Estimated by a model fitted to DFT

compound & space group & case & method & remark & result \\
\hline
3C-silicon carbide & - & vacancy-mediated vanadium diffusion on the Si sublattice, singly positive & ML-estimated r²SCAN & - & migration barrier 4.87 eV \\
zinc blende boron nitride & - & pair made of La on the B site and Ga on the B site & estimated HSE06 & - & binding energy for Ga_B[−] + La_B[0] -> (Ga_B–La_B)[−] (> 0 is attractive) 0.17 eV \\
wurtzite aluminum nitride & - & pair made of Sr on the Al site and Ca on the Al site & surrogate HSE06 & - & binding energy for Ca_Al[0] + Sr_Al[0] -> (Ca_Al–Sr_Al)[0] (> 0 is attractive) 0.45 eV \\
β-silicon nitride & P63/m, No. 176 & pair made of Sn on the Si site and Lu on the Si site & ML-predicted HSE06 & shallow levels aren't counted & E(−/2−) - E_VBM 5.4 eV \\
monoclinic hafnia & - & pair made of In on the Hf site and B on the Hf site & ML-predicted HSE06 & shallow levels aren't counted & E(2−/3−) - E_VBM 5.44 eV \\
2H-molybdenum disulphide & - & pair made of Zr on the Mo site and Nb on the Mo site & ML-HSE06 & - & binding energy for E_F at the VBM (> 0 is attractive) -0.19 eV \\
monoclinic zirconium dioxide & - & migration of the Ru interstitial, doubly positive & estimated HSE06 & - & migration barrier 3.34 eV \\
rock salt magnesia & - & pair made of C on the Mg site and As on the Mg site & ML-predicted HSE06 & - & binding energy for E_F at the CBM (> 0 is attractive) 2.49 eV \\
CaF2 & Fm-3m & Be on Ca's site next to interstitial Cl & surrogate HSE06 & - & binding energy for Be_Ca[2−] + Cl_i[−] -> (Be_Ca–Cl_i)[3−] (> 0 is attractive) 0.16 eV \\
hexagonal gallium(III) nitride & - & pair made of Lu on the Ga site and Ca on the Ga site & surrogate HSE06 & - & binding energy for Ca_Ga[−] + Lu_Ga[0] -> (Ca_Ga–Lu_Ga)[−] (> 0 is attractive) -0.05 eV \\
zinc blende aluminum arsenide & - & migration of the B interstitial, triply positive & ML-estimated r²SCAN & - & migration barrier 0.89 eV \\
cubic BAs & F-43m & O on As's site next to interstitial H & ML-estimated HSE06 & - & binding energy for O_As[0] + H_i[0] -> (O_As–H_i)[0] (> 0 is attractive) 2.31 eV \\
ZnS & F-43m & vanadium migration by the interstitial mechanism, zinc-blende, charge +1 & ML-predicted r²SCAN & - & migration barrier 1 eV \\
HfZrO4 & Pc & As on O's site next to Y on Hf's site, an ordered alloy & ML-predicted HSE06 & shallow levels aren't counted & E(4+/2+) - E_VBM 1.94 eV \\
alpha-quartz silicon dioxide & P3221, No. 154 & pair made of Sc on the Si site and Li on the Si site & ML-estimated HSE06 & - & binding energy for neutral defects (> 0 is attractive) 2.86 eV \\
A-type lanthana & - & pair made of an interstitial Cr atom and B on the La site & ML-predicted HSE06 & shallow levels aren't counted & E(2−/3−) - E_VBM 4.94 eV \\
monoclinic gallium(III) oxide & - & pair made of Lu on the Ga site and C on the O site & ML-predicted HSE06 & shallow levels aren't counted & E(2+/+) - E_VBM 2.43 eV \\
zinc blende cadmium telluride & - & pair made of S on the Te site and Br on the Te site & surrogate HSE06 & - & binding energy for Br_Te[+] + S_Te[0] -> (Br_Te–S_Te)[+] (> 0 is attractive) 0.09 eV \\
c-silicon & - & pair made of an interstitial Mn atom and Bi on a lattice site & estimated HSE06 & - & binding energy for Bi_Si[+] + Mn_i[0] -> (Bi_Si–Mn_i)[+] (> 0 is attractive) 0.17 eV \\
zircon-type hafnium orthosilicate & - & migration of the vanadium interstitial, triply positive & ML-predicted HSE06 & - & migration barrier 0.84 eV \\
theta-aluminum oxide & - & pair made of Mn on the Al site and an Al-on-O antisite defect & surrogate HSE06 & shallow levels aren't counted & E(0/−) - E_VBM 4.78 eV \\
diamond-cubic germanium & - & pair made of an interstitial Na atom and Bi on a lattice site & estimated HSE06 & - & binding energy for neutral defects (> 0 is attractive) 0.08 eV \\
rhombohedral LAO & R-3c, No. 167 & pair made of an interstitial Na atom and Mg on the La site & estimated HSE06 & shallow levels aren't counted & E(2+/+) - E_VBM 0.18 eV \\
wurtzite zinc(II) oxide & P63mc, No. 186 & pair made of an interstitial Cu atom and In on the Zn site & ML-estimated HSE06 & shallow levels aren't counted & E(2+/0) - E_VBM 2.52 eV \\
tetragonal rutile stannic oxide & - & pair made of an interstitial H atom and Sc on the Sn site & estimated HSE06 & - & binding energy for neutral defects (> 0 is attractive) 2.88 eV \\
ceria (cerium dioxide) & Fm-3m, No. 225 & pair made of N on the O site and Mg on the Ce site & surrogate HSE06 & - & binding energy for Mg_Ce[2−] + N_O[−] -> (Mg_Ce–N_O)[3−] (> 0 is attractive) -0.18 eV \\
cuprite (copper(I) oxide) & - & pair made of an interstitial Mn atom and Hf on the Cu site & ML-predicted HSE06 & - & binding energy for E_F at midgap (> 0 is attractive) 0.29 eV \\
2H-tungsten diselenide & P63/mmc, No. 194 & pair made of Zn on the W site and B on the W site & ML-estimated HSE06 & - & binding energy for B_W[−] + Zn_W[−] -> (B_W–Zn_W)[2−] (> 0 is attractive) 0.22 eV \\
rhombohedral lithium tantalate & - & migration of the Pt interstitial, doubly positive & ML-estimated r²SCAN & - & migration barrier 1.95 eV \\
zircon-type ZrSiO4 & - & migration of the Se_O–V_O pair, net charge 0 & ML-r²SCAN & - & migration barrier 4.12 eV \\
sphalerite zinc telluride & - & pair made of W on the Zn site and Al on the Zn site & ML-estimated HSE06 & - & binding energy for Al_Zn[+] + W_Zn[−] -> (Al_Zn–W_Zn)[0] (> 0 is attractive) 0.4 eV \\